These calculated values have been blurred a little, so none is exact

1. zinc-blende Si0.5Ge0.5 (space group No. 216), antimony–antimony complex (SbSi–SbSi), alloy with ordered site occupancy: approximate HSE06 E_bind (positive means attraction) for Fermi level at the valence band maximum -0.21 eV
2. AlN, titanium–hydrogen complex (Ti_Al–H_i): approximate HSE06 E_bind (positive means attraction) for (Ti_Al-H_i)^{0} from Ti_Al^{+} + H_i^{-} 1.33 eV
3. cubic Y2O3, germanium–hydrogen complex (Ge_Y–H_i): approximate HSE06 E_bind (positive means attraction) for (Ge_Y-H_i)^{0} from Ge_Y^{+} + H_i^{-} 1.05 eV
4. AlAs, beryllium–hydrogen complex (Be_Al–H_i): approximate HSE06 (remark: Be_Al–H_i(-2) is lower with its parts further apart) E_bind (positive means attraction) for (Be_Al-H_i)^{2-} from Be_Al^{-} + H_i^{-} -0.61 eV
5. MgO, nitrogen–vacancy complex (NO–VMg): approximate HSE06 (remark: N_O–v_Mg can rearrange into a lower defect) E_bind (positive means attraction) for neutral pair from neutral constituents 1.85 eV
6. 4H-SiC, hydrogen–hydrogen complex (H_i–H_i): approximate HSE06 E_bind (positive means attraction) for Fermi level at the conduction band minimum -0.34 eV
7. monoclinic HfO2 (space group P21/c), La on Hf's site next to interstitial F: approximate HSE06 (remark: the host may rearrange around La_Hf–F_i(0); the host may rearrange around F_i(0); F_i can rearrange into a lower defect) E_bind (positive means attraction) for (La_Hf-F_i)^{0} from La_Hf^{0} + F_i^{0} 2.66 eV
8. alpha-CaF2, yttrium–fluorine complex (Y_Ca–F_i): approximate HSE06 E_bind (positive means attraction) for neutral pair from neutral constituents 7.39 eV